{"compound": "a-Ge–Si–As–Se–S (15 at.% Ge, 12 at.% Si, 18 at.% As, 38 at.% Se and 17 at.% S)", "method": "ML-r2SCAN+D3", "remark": "a learned potential made the glass", "formation energy [eV/atom]": -0.23}
{"compound": "film of monoclinic HfO2(11-1) on cubic CoSi(100), coincidence cell 2", "method": "ML-r2SCAN+rVV10", "remark": "this method failed a lab check", "work of separation [J/m²]": 1.49}
{"compound": "rhombohedral silicon carbide (SiC)", "space_group": "R3m, rhombohedral", "system": "Al incorporated on the Si sublattice (Al_Si)", "method": "ML-r2SCAN with HSE06 band edges", "remark": "further charges may be stable", "transition level above valence band (0/-1) [eV]": 0.41}
{"compound": "wurtzstannite CZTS", "system": "interstitial Cu diffusion, ion charge: 1, path: the easiest", "method": "ML-HSE06 on a learned potential's paths", "migration barrier [eV]": 0.18}